Estimates for ideal, clean interfaces

Q: What does ML-r2SCAN+rVV10 give for cubic ZrRh3(111) grown on cubic MgAg(111)?
A: The separation work is 2.82 J/m².

Q: What does ML-r2SCAN+rVV10 give for TiSi2(001) (Fddd) grown on fcc Co(100)?
A: The separation work is 4.88 J/m².

Task: estimate the ML-r2SCAN+rVV10 result for SiO2(100) (P41212) grown on rhombohedral RbHoSe2(10-11).
Answer: separation work 1.56 J/m²

Task: estimate the ML-r2SCAN+rVV10 result for monoclinic Ta2Se3(10-1) grown on monoclinic ZnSiO3(110) (remark: this method failed a lab check: work of separation).
Answer: separation work 0.65 J/m²

Q: What does ML-r2SCAN+rVV10 give for α-Th(110) grown on delafossite PtCoO2(0001)?
A: The separation work is 5.71 J/m².

Task: estimate the ML-r2SCAN+rVV10 result for tetragonal HfH2(101) grown on orthorhombic Bi2TeO6(010) (remark: this method failed a lab check: work of separation).
Answer: separation work 3.44 J/m²

Q: What does ML-r2SCAN+rVV10 give for orthorhombic ScAlO3(100) grown on cubic SrTe(100)?
A: The separation work is 1.09 J/m².

Q: What does ML-r2SCAN+rVV10 give for M-LiTa3O8(110) grown on post-perovskite CaPtO3(110)?
A: The separation work is 1.75 J/m².

Q: What does ML-r2SCAN+rVV10 give for bcc Li(110) grown on orthorhombic Cr3C2(001)?
A: The separation work is 2.14 J/m².

Q: What does ML-r2SCAN+rVV10 give for B2 YAg(111) grown on tetragonal Zr2Ni(110)?
A: The separation work is 3.23 J/m².

Q: What does ML-r2SCAN+rVV10 give for C49 ZrSi2(010) grown on monoclinic CuAl(001)?
A: The separation work is 3.1 J/m².

Task: estimate the ML-r2SCAN+rVV10 result for cubic Ge(110) grown on M'-GdTaO4(001).
Answer: separation work 0.67 J/m²